Calculated results with some random noise added

approximate HSE06 hybrid DFT run on alpha-alumina (space group No. 167), Si_Al-Ti_Al complex finished: binding energy Eb (EF at the VBM, > 0 is attractive) = -0.39 eV
approximate HSE06 hybrid DFT run on monoclinic zirconia, N_O-Si_Zr complex finished: binding energy Eb (neutral defects, > 0 is attractive) = 0.69 eV